Learned estimates of DFT results for real and hypothetical materials (not calculations):

crystal, space group, system, theory, remark, result
"tricalcium tungstate (101̄)/In₄Sn₃O₁₂(001), fit 2", -, -, ML-r2SCAN+rVV10, this method failed a lab check, work of separation 1.99 J/m²
FeNi₃Rh₂, No. 12, (001) face, ML-r2SCAN, -, work function 4.61 eV
"crystalline MnAlC₂ gate on a-ZrO₂, with 4.5 interfacial O atoms per nm²", -, -, ML-r2SCAN, a learned potential made the glass; this method failed a lab check, effective work function 3.84 eV
DyCoSi4Sn2Rh2, P-4m2, -, ML-r2SCAN, -, energy of formation -0.54 eV/atom
Li3Ag3Sb2Se8, P-1, -, ML-r2SCANh, -, electronic permittivity 6.30
potassium magnesium fluoride (100)/titanium dioxide (100) [P4₂/mnm] interface, -, -, ML-r2SCAN+rVV10 with HSE06 band edges, -, valence offset (film less substrate) -2.14 eV
ScRe₂/zinc selenide (110), -, -, ML-r2SCAN, -, interface energy 0.16 J/m²
BrCdI, No. 63, -, ML-r2SCAN, -, energy of formation -0.87 eV/atom